formula & symmetry & functional & shear modulus [GPa] \\
\hline
Mg6SiS8 & Fm-3m & ML-DFT-r2SCAN & 50 \\